Estimates, from a fitted model

For each compound: ML-estimated forbidden gap [eV]; ML-estimated point of fusion [kelvin]; ML-estimated volume modulus [gigapascals]
Sr3CrBi3O3F7 = 1.93 1259 68
Cs3Gd5WS12 = 2.13 1599 43.1
Dy1.9Y0.1O3 = 5.17 2549 149
In14.5Bi11.5S38 = 1.39 1124 42.5
AgGa2Te3Br = 1.66 910 26.4
Sr3Nb3BiO12 = 3.45 1679 116
Al0.1Ga0.9Sb = 0.84 953 57
Mg5Sb3O9F = 3.81 1477 77
LiNbO6Sr3 = 4.04 2043 94
Sm4H3S4 = 2.11 1799 78
Gd1.31Fe0.69S3 = 1.23 1749 74
ScSiAgS4 = 2.47 1330 58
Sr4Eu2Y2Ta2O15 = 3.53 2401 135
Eu5In2P4Cl2O18 = 2.65 1563 93
Zr0.97Sc0.03O1.9709 = 5.43 2702 182
BaNaFe5O9 = 2.01 1614 108
Ga0.2In0.8CuS2 (I-42d) = 1.60 1331 71
Sr0.5Pb0.5BiO2I = 2.48 1148 42.7
YAg3Te2S = 0.93 1229 51
MgHg3Te4 = 0.42 970 39.1
Cs7TaAs4 = 1.24 934 15.3
GaNb4S7.85Te0.15 (F-43m, No. 216) = 0.09 1625 95
Zn2Cr3Cu3S8 = 1.57 1354 80
GaN0.92O0.08 = 3.19 2212 196
K5Ge5Se12 = 2.17 794 15.7
Ho5S6.86O0.14 = 2.68 1931 85
Cs2LiLuCl6 = 7.79 1026 23.7
LuSc0.94Bi0.06Fe2O6 = 1.79 1911 181
Mg0.31Zn0.69O = 3.97 2120 132
CrAl2(PbO2)6 = 2.23 1144 42.8
ZrZn3(TeCl3)2 = 2.47 831 22.0
BaTbCuSe3 = 1.94 1534 49.5